{"formula": "Mg6Cu2Pd4Rh3", "sg": "P-1", "xc": "ML-DFT-r2SCAN", "reflectance at 550 nm [%]": 58.9}